ML-r²SCAN gives NiAuZr₄ in #71 a plasma frequency of 2.94 eV.
ML-HSE06 + spin-orbit coupling gives the InAs/In₀.₄₃₇₅Ga₀.₅₆₂₅As₀.₅₆₂₅P₀.₄₃₇₅ heterojunction, pseudomorphic on InP(001) (remark: this method failed a lab check) a barrier height for holes going from InAs to In₀.₄₃₇₅Ga₀.₅₆₂₅As₀.₅₆₂₅P₀.₄₃₇₅ of 0.22 eV.
ML-r²SCAN+rVV10 gives Ba₂LaNiSe₅ in #36 (remark: without LO-TO splitting) an ω_max(Γ) of 253 1/cm.
ML-r²SCAN+U predicts that Cr₃Cl₅F in #65 has an effective mass of holes of 7.8 m₀.
ML-r²SCAN predicts that K₅NaH₆ in #12 has an estimated band gap E_g of 3.89 eV.
ML-r²SCAN+rVV10 with HSE06 band edges predicts that the monolayer ZrS₂/VTe₂ interface (remark: this method failed a lab check) has an electron barrier height of 0.27 eV.
ML-r²SCAN gives the amorphous SiO₂/HfO₂ interface modified by an oxide layer of 75 at.% Sm and 25 at.% Y on a cation basis (remark: a learned potential made the glass; this method failed a lab check; the HfO2 is largely crystalline) a threshold voltage shift of -0.477 V.
ML-r²SCAN gives Li₂In₂SiS₆ in #2 an effective mass of holes of 1.91 m₀.
ML-r²SCAN predicts that cubic Ag₃PO₄ has an effective mass of holes of 1.80 m₀.
ML-DD-RSH-CAM gives Te_P in CuGa₃P₂Te₂ in #115 (remark: further charges may be stable) an E(0/+) - E_VBM of 1.16 eV.
ML-r²SCAN+rVV10 with HSE06 band edges predicts that the monolayer ZrS₃/Ru(0001) interface (remark: this method failed a lab check) has an electron barrier height of 0.19 eV.
ML-r²SCAN predicts that a dilute Cu solute in W in Im-3m has a heat of solution ΔH_sol from the pure element of 1.63 eV.
ML-HSE predicts that CsAg₂Se₃ in #63 has an estimated band gap E_g of 0.00 eV.
ML-r²SCAN gives BiAlO₂ in #194 a modulus of elasticity in shear of 71 GPa.
ML-r²SCAN with HSE06 band edges predicts that N on O's site in Dy2HfO5 in Pnma (remark: further charges may be stable; 4f levels left out) has an E(0/+) - E_VBM of 1.79 eV.
ML-r²SCAN+rVV10 gives the B2 TiTc(110)/orthorhombic InS(010) interface (remark: this method failed a lab check) a work of separation W_sep of 3.04 J m⁻².
ML-r²SCAN predicts that the amorphous SiO₂/HfO₂ interface modified by an oxide layer of 50 at.% Ca and 50 at.% U on a cation basis (remark: a learned potential made the glass; this method failed a lab check; the HfO2 is largely crystalline) has a threshold voltage shift of -0.382 V.
ML-r²SCAN+U gives Ba₃PbO₄ in #31 a formation energy of -2.43 eV per atom.
ML-r²SCAN with HSE06 band edges gives interstitial Li in Mg3N2 in Ia-3 (remark: further charges may be stable) an E(0/+) - E_VBM of 2.71 eV.
an ML model of the study of a defect (r²SCAN+rVV10, against HSE06's band edges) gives Hᵢ in Ca₂ZnBi₂ in #36 (remark: further charges may be stable) a defect formation energy at mid-gap under the most favorable growth conditions of 1.05 eV.
ML-r²SCAN predicts that a-SiLaTiON (22.1 at.% Si, 14.1 at.% La, 1.9 at.% Ti, 47.7 at.% O and 14.2 at.% N) (remark: a learned potential made the glass) has an estimated band gap (tail states included) of 2.85 eV.
ML-r²SCAN with HSE06 band edges predicts that V₃Ge/BAs(001) (remark: this method failed a lab check) has an electron barrier height of 1.16 eV.
ML-r²SCAN gives a Co₃Fe gate on a-ZrO₂ (remark: a learned potential made the glass) an unrelaxed W_sep of 2.03 J m⁻².
ML-r²SCAN+rVV10 predicts that the trigonal BaMg₂As₂(10-11)/monoclinic Ga₄GeO₈(20-1) interface, coincidence cell 2 (remark: this method failed a lab check) has a work of separation W_sep of 0.57 J m⁻².